Calculated results with some random noise added

Task: estimate the approximate HSE06 result for O replacing a Se atom paired with a Ta_W substitution in 2H-WSe2 [P63/mmc].
Answer: transition level above valence band (0/-1) 0.28 eV